{"compound": "Rh₂AuAl₃", "space_group": "P4/mmm", "system": "Va_Rh⁰ center, Rh-rich chemical potentials", "method": "ML-DFT (r2SCAN)", "formation energy [eV]": 1.79}
{"compound": "Zr12Ni2TeP3", "space_group": "R-3m", "system": "neutral Zr vacancy, Zr-rich", "method": "ML-DFT (r2SCAN)", "formation energy [eV]": 1.87}
{"compound": "Au₂Ge", "space_group": "I4/mmm", "system": "Va_Ge⁰ center, Ge-rich chemical potentials", "method": "ML-DFT (r2SCAN)", "formation energy [eV]": 0.10}
{"compound": "CaSrAl", "space_group": "P63/mmc", "system": "neutral Sr vacancy, Sr-rich", "method": "ML-DFT (r2SCAN)", "formation energy [eV]": 1.30}
{"compound": "Fe₂Pd₆Zn", "space_group": "Fmmm", "system": "Va_Fe⁰ center, Fe-rich chemical potentials", "method": "ML-DFT (r2SCAN)", "formation energy [eV]": 1.31}
{"compound": "Mn6AlCoHPd3", "space_group": "Imma", "system": "neutral Co vacancy, Co-rich", "method": "ML-DFT (r2SCAN)", "formation energy [eV]": 1.27}
{"compound": "C₁₂H₁₀N₂NiO₄", "space_group": "C2/c", "system": "Va_H⁰ center, H-rich chemical potentials", "method": "ML-DFT (r2SCAN)", "formation energy [eV]": 2.15}
{"compound": "SrAg₂V₄O₁₂", "space_group": "P4/nbm", "system": "Va_Ag⁰ center, Ag-rich chemical potentials", "method": "ML-DFT (r2SCAN)", "formation energy [eV]": 1.36}
{"compound": "Ti₄Rh₅Al", "space_group": "P4/mmm", "system": "Va_Al⁰ center, Al-rich chemical potentials", "method": "ML-DFT (r2SCAN)", "formation energy [eV]": 2.07}
{"compound": "La2Rh3B5", "space_group": "Ibam", "system": "neutral Rh vacancy, Rh-rich", "method": "ML-DFT (r2SCAN)", "formation energy [eV]": 2.76}
{"compound": "CuYTeSe", "space_group": "I2₁2₁2₁", "system": "Va_Se⁰ center, Se-rich chemical potentials", "method": "ML-DFT (r2SCAN)", "formation energy [eV]": 3.89}
{"compound": "Ti6VAl3", "space_group": "P21/m", "system": "neutral Ti vacancy, Ti-rich", "method": "ML-DFT (r2SCAN)", "formation energy [eV]": 1.61}
{"compound": "InSnSe3", "space_group": "R-3", "system": "neutral Se vacancy, Se-rich", "method": "ML-r2SCAN+rVV10", "formation energy [eV]": 1.59}
{"compound": "CeTiN2", "space_group": "Pnma", "system": "neutral N vacancy, N-rich", "method": "ML-DFT (r2SCAN)", "formation energy [eV]": 3.65}
{"compound": "LuCrO₃", "space_group": "Cm", "system": "Va_O⁰ center, O-rich chemical potentials", "method": "ML-DFT (r2SCAN)", "formation energy [eV]": 5.60}
{"compound": "Ni₂CuSi₂", "space_group": "C2/c", "system": "Va_Cu⁰ center, Cu-rich chemical potentials", "method": "ML-DFT (r2SCAN)", "formation energy [eV]": 0.78}
{"compound": "Sr2Mg3O5", "space_group": "P-4m2", "system": "neutral Sr vacancy, Sr-rich", "method": "ML-DFT (r2SCAN)", "formation energy [eV]": 7.80}
{"compound": "Ba3Sn2N2", "space_group": "P21/m", "system": "neutral N vacancy, N-rich", "method": "ML-DFT (r2SCAN)", "formation energy [eV]": 0.86}
{"compound": "Ge₃TiO₈", "space_group": "P3₂21", "system": "Va_Ti⁰ center, Ti-rich chemical potentials", "method": "ML-DFT (r2SCAN)", "formation energy [eV]": 14.49}
{"compound": "Ti₁₀Be₂ZnC₇", "space_group": "Pnn2", "system": "Va_C⁰ center, C-rich chemical potentials", "method": "ML-DFT (r2SCAN)", "formation energy [eV]": 2.06}
{"compound": "YTi₂In₄", "space_group": "I4/mmm", "system": "Va_In⁰ center, In-rich chemical potentials", "method": "ML-DFT (r2SCAN)", "formation energy [eV]": 1.82}
{"compound": "Ta₄MoO₄", "space_group": "I4/m", "system": "Va_O⁰ center, O-rich chemical potentials", "method": "ML-DFT (r2SCAN)", "formation energy [eV]": 5.06}
{"compound": "Ba₃CuNb₂O₉", "space_group": "C2/m", "system": "Va_O⁰ center, O-rich chemical potentials", "method": "ML-DFT (r2SCAN)", "formation energy [eV]": 3.70}
{"compound": "MoP₂O₇", "space_group": "C2", "system": "Va_Mo⁰ center, Mo-rich chemical potentials", "method": "ML-r2SCAN+U", "formation energy [eV]": 10.25}
{"compound": "BaSmLiS₃", "space_group": "C2/m", "system": "Va_S⁰ center, S-rich chemical potentials", "method": "ML-HSE06+D3", "formation energy [eV]": 4.48}
{"compound": "KNaLiAs", "space_group": "P2₁/m", "system": "Va_K⁰ center, K-rich chemical potentials", "method": "ML-DFT (r2SCAN)", "formation energy [eV]": 1.58}
{"compound": "In₂GaN₃", "space_group": "Imm2", "system": "Va_N⁰ center, N-rich chemical potentials", "method": "ML-r2SCAN+rVV10", "formation energy [eV]": 0.82}
{"compound": "CaHfTeO6", "space_group": "Pna21", "system": "neutral Hf vacancy, Hf-rich", "method": "ML-DFT (r2SCAN)", "formation energy [eV]": 16.48}
{"compound": "Cr4N5", "space_group": "I4/m", "system": "neutral N vacancy, N-rich", "method": "ML-DFT (r2SCAN)", "formation energy [eV]": 0.45}
{"compound": "Mg2Ti9Al3", "space_group": "C222", "system": "neutral Al vacancy, Al-rich", "method": "ML-DFT (r2SCAN)", "formation energy [eV]": 3.15}
{"compound": "CaPd6Au5", "space_group": "Immm", "system": "neutral Ca vacancy, Ca-rich", "method": "ML-DFT (r2SCAN)", "formation energy [eV]": 4.11}
{"compound": "CaLuSi₂", "space_group": "Pmma", "system": "Va_Ca⁰ center, Ca-rich chemical potentials", "method": "ML-DFT (r2SCAN)", "formation energy [eV]": 2.42}